ML estimates for materials that may not exist (not simulated directly)

ML-PBEsol+U gives CsK2NaTl2F9 (C2) a frequency of the strongest IR mode of 361 cm^-1. ML-r2SCAN+U and HSE06 predicts that La3GeO5(OH)3 (P21/m) has a frequency of the strongest IR mode of 413 cm^-1. ML-r2SCAN+U and HSE06 gives Rh(HCO2)3 (R3m) a frequency of the strongest IR mode of 2264 cm^-1. ML-r²SCAN gives TlZnF4 (I4/mcm) a frequency of the strongest IR mode of 336 cm^-1.